## Bi1 I2 In1 S2 Se2 Sr2 (space group P21/c)
ML-r2SCAN results
highest phonon frequency ω_max: 320 cm^-1

## Al2 Ge1 N4 Zn1 (space group P-42m)
ML-r2SCAN results
highest phonon frequency ω_max: 857 cm^-1

## CdBeGe2As4 (space group I-4)
ML-r2SCAN results
highest phonon frequency ω_max: 477 cm^-1

## InPO4 (indium(III) phosphate) (space group Cmmm)
ML-r2SCAN+U results
highest phonon frequency ω_max: 1051 cm^-1

## C2 Cu1 Mn1 O6 (space group P-1)
ML-r2SCAN+U results
highest phonon frequency ω_max: 1571 cm^-1

## Mg2 O3 S1 Zn2 (space group P3m1)
ML-r2SCAN results
highest phonon frequency ω_max: 637 cm^-1

## MgGeAsP (space group Cc)
ML-r2SCAN results
highest phonon frequency ω_max: 395 cm^-1

## TiCu2N (space group Ibam)
ML-r2SCAN results
highest phonon frequency ω_max: 706 cm^-1